* Au₃Lu/a-SiO₂ interface: ML-r2SCAN (remark: a learned potential made the glass; this method failed a lab check) effective work function 4.09 eV
* Mg₃Tc/a-HfO₂ interface: ML-r2SCAN (remark: a learned potential made the glass; this method failed a lab check) effective work function 3.28 eV
* NbNi on amorphous ZrO2: ML-r2SCAN (remark: a learned potential made the glass; this method failed a lab check) effective work function 4.00 eV
* largely disordered Ba₃Nb/a-SiO₂ interface: ML-r2SCAN (remark: a learned potential made the glass; this method failed a lab check) effective work function 2.79 eV
* Zr₃Ca/a-ZrO₂ interface: ML-r2SCAN (remark: a learned potential made the glass; this method failed a lab check) effective work function 3.56 eV
* NbTi on amorphous HfSiO4: ML-r2SCAN (remark: a learned potential made the glass; this method failed a lab check) effective work function 4.03 eV
* Hf₃Ta/a-SiO₂ interface: ML-r2SCAN (remark: a learned potential made the glass; this method failed a lab check) effective work function 3.72 eV
* crystalline NbTa/a-ZrO₂ interface: ML-r2SCAN (remark: a learned potential made the glass; this method failed a lab check) effective work function 3.63 eV